None of the values below was calculated or measured; each is a machine-learned estimate of what the named method would yield. Some random noise has been added.

Here the stepwise interstitial binding energy for an interstitial F atom held at the dopant-decorated vacancy Sb4V in germanium (remark: all defects neutral) is given by ML-estimated HSE06 as 1.5 eV.
The short answer is that the ML-estimated HSE06 trapping energy (energy released when the neutral cluster binds one more neutral interstitial) for the vacancy-centred S2V cluster in Ge after capturing a single Zr interstitial is 3.7 eV.
Based on ML-estimated HSE06, the complex binding energy (sum of the two neutral formation energies minus that of the neutral pair) for Si (Fd-3m) with an interstitial Cr atom sitting right next to an interstitial C atom is estimated at 1.68 eV.
ML-estimated HSE06 puts the stepwise interstitial binding energy for the complex formed when an extra Cu atom between lattice sites joins a cluster of three P substituted next to a vacancy in Ge (Fd-3m) (remark: all defects neutral) at 3.8 eV.
ML-estimated HSE06 predicts the total binding energy (energy released on assembling the neutral cluster from isolated neutral defects) for a monovacancy with three Sb and one Se substituted in its first shell in germanium to be 6.53 eV.
Next is Bi occupying one Ge site immediately neighbouring Pt on the Si sublattice in SiGe, where ML-estimated HSE06 puts the defect binding energy (pair and separate parts all uncharged, positive means bound) at 1.7 eV.
The binding energy (cost of moving the two defects far apart, all species neutral) obtained with ML-estimated HSE06 for an extra Ru atom between lattice sites as a nearest neighbour of one Hf atom in an interstitial position in Ge is 1.9 eV.
With the ML-estimated HSE06 functional, the stepwise interstitial binding energy for the defect in Si made by adding interstitial O to a complex of one vacancy and three B on adjoining lattice sites (remark: all defects neutral) works out to 2.3 eV.
When Br substituting for Si immediately neighbouring a single Hf atom replacing Si in silicon is treated with ML-estimated HSE06, the neutral-state binding energy is 2.0 eV.
For an extra Pt atom between lattice sites added to the dopant-decorated vacancy AlV in silicon (remark: all defects neutral), the ML-estimated HSE06 interstitial-to-cluster binding energy is 4.26 eV.
With the ML-estimated HSE06 functional, the interstitial binding energy (relative to the existing neutral cluster and a distant neutral interstitial, positive if bound) for an interstitial Hf atom trapped by a dopant-vacancy complex of composition Zn4V in silicon works out to about 2.4 eV.
With the ML-estimated HSE06 functional, the trapping energy (energy released when the neutral cluster binds one more neutral interstitial) for an extra Ta atom between lattice sites bound to a vacancy with three Al on neighbouring lattice sites in germanium works out to about 2.3 eV.
Estimated complex binding energy (sum of the two neutral formation energies minus that of the neutral pair) for the Cr interstitial with Sr occupying one Ge site as its nearest neighbour in SiGe, ordered as zinc blende (the real alloy is random) (ML-estimated HSE06): about 2.20 eV.
System: a single Sb atom replacing Ge immediately neighbouring the Pd_Ge substitutional defect in SiGe (F-43m) (remark: all defects neutral); functional: ML-estimated HSE06; defect-defect binding energy: 1.4 eV.
Estimated neutral complex binding energy for the H-on-Ge substitution as a nearest neighbour of a single Al interstitial in SiGe (ML-estimated HSE06): about 4.14 eV.
In the case of the vacancy-centred GaV cluster in germanium after capturing an interstitial Al atom, the neutral-interstitial binding energy from ML-estimated HSE06 is about 5.3 eV.
The table lists the ML-estimated HSE06 defect-pair binding energy for As substituting for Si in the first coordination shell of Ba at a site normally held by Si in SiGe (remark: all defects neutral) as 1.2 eV.
The ML-estimated HSE06 result for the binding energy (separated minus paired, all defects neutral) of the nearest-neighbour pair of substitutional Br on the Si site and Fe at a site normally held by Si in SiGe is about 1.8 eV.
